C$_{28}$H$_{34}$ [P-1, triclinic], temperature: 300 by ML-r²SCAN => mean lattice thermal conductivity with one isotope of each element at 300 K by the Boltzmann equation in r2SCAN 1.76 W/(m K)
V(SO$_3$)$_2$ [F222, orthorhombic], at 300 K by ML-r²SCAN+U => isotopically pure lattice thermal conductivity 2.06 W/(m K)
CdAlSbTe [Pmn2$_1$, orthorhombic], temperature: 300 by ML-r²SCAN+rVV10 => mean lattice thermal conductivity with one isotope of each element at 300 K by the Boltzmann equation in r2SCAN 6.0 W/(m K)
SrZrSi$_2$O$_7$ [Cmcm, orthorhombic] by ML-r²SCAN => mean lattice thermal conductivity with one isotope of each element at 300 K by the Boltzmann equation in r2SCAN 3.6 W/(m K)
CsSnSb [P21], at 300 K by ML-r²SCAN+rVV10 => isotopically pure lattice thermal conductivity 0.46 W/(m K)
CaZnB$_2$O$_5$ [C2, monoclinic] by ML-r²SCAN => mean lattice thermal conductivity with one isotope of each element at 300 K by the Boltzmann equation in r2SCAN 3.7 W/(m K)
ZnSiF6 [R-3], at 300 K by ML-r²SCAN+U => isotopically pure lattice thermal conductivity 5.5 W/(m K)
Al$_8$GeO$_{14}$ [Cm, monoclinic], temperature: 300 by ML-r²SCAN => mean lattice thermal conductivity with one isotope of each element at 300 K by the Boltzmann equation in r2SCAN 21.3 W/(m K)
InGaTeSe [P31m, trigonal], at 300 K by ML-r²SCAN+rVV10 => isotopically pure lattice thermal conductivity 7.8 W/(m K)
Sc$_2$HfS$_5$ [Pnma, orthorhombic], at 300 K by ML-r²SCAN => isotopically pure lattice thermal conductivity 2.99 W/(m K)
Fr$_2$WF$_6$ [I4/mmm, tetragonal], at 300 K by ML-r²SCAN+U => isotopically pure lattice thermal conductivity 0.84 W/(m K)
lead zirconate (PbZrO$_3$) [R-3c, rhombohedral], at 300 K by ML-r²SCAN => isotopically pure lattice thermal conductivity 2.02 W/(m K)